Estimates for ideal, clean interfaces

* film of Fm$\bar{3}$m Ag (110) on F$\bar{4}$3m TmNiSb (110): ML-predicted r2SCAN+rVV10 (remark: this method failed a lab check: work of separation) work of separation 1.8 J/m²
* film of P2$_{1}$/c Co$_{2}$Al$_{9}$ (001) on Pnma YCuS$_{2}$ (100): ML-predicted r2SCAN+rVV10 (remark: this method failed a lab check: work of separation) work of separation 1 J/m²
* P63/mcm Sc5Ge3(10-10) on Pna21 ZnCl2(100): ML-predicted r2SCAN+rVV10 (remark: this method failed a lab check: work of separation) work of separation 2.3 J/m²
* film of Fm$\bar{3}$m ScB$_{12}$ (111) on Fd$\bar{3}$m YIr$_{2}$ (111): ML-predicted r2SCAN+rVV10 work of separation 5.6 J/m²